Sb2SeTe2 [R-3m], (0001) surface by ML-r2SCAN+rVV10 => VBM depth below vacuum 5.01 eV
orthorhombic InVSe [Pnma, orthorhombic], (001) face by ML-r2SCAN+rVV10 => VBM depth below vacuum 4.52 eV
rhombohedral Cs2Ni3F8 [R-3m, rhombohedral], (0001) face by ML-r2SCAN+U => VBM depth below vacuum 4.22 eV
rhombohedral Zn2MoSiN4 [R3m, rhombohedral], (10-14) face by ML-DFT (r2SCAN) => VBM depth below vacuum 4.11 eV